# Estimates from a network trained on simulations

formula & functional & γ$_{int}$ [J/m^2] \\
\hline
AlGaN$_{2}$ (10$\bar{1}$0)–Pt$_{7}$Cu interface & ML-DFT-r2SCAN & 1.52 \\
PdGa on AlGaN2(000-1) & ML-DFT-r2SCAN & 2.04 \\
AlGaAs$_{2}$ (110)–ScAg interface & ML-DFT-r2SCAN & -0.72 \\
InP (110)–Y$_{2}$C interface & ML-DFT-r2SCAN & -2.05 \\
CdTe (001)–Hf$_{2}$Ni interface & ML-DFT-r2SCAN & 0.27 \\
Si (111)–ZrRh$_{3}$ interface, with Pt segregation & ML-DFT-r2SCAN & -1.34 \\
InGaP$_{2}$ (001)–ScNi$_{2}$ interface & ML-DFT-r2SCAN & -0.41 \\
ZnO (10$\bar{1}$0)–VSi$_{2}$ interface & ML-DFT-r2SCAN & 1.37 \\
AlGaAs$_{2}$ (001)–Fe$_{3}$Si interface & ML-DFT-r2SCAN & 2.14 \\
Cd$_{2}$SeTe (001)–YAs interface & ML-DFT-r2SCAN & -0.19 \\
Si (110)–YRh interface & ML-DFT-r2SCAN & -0.28 \\
AlP (001)–WNi$_{4}$ interface & ML-DFT-r2SCAN & 0.66 \\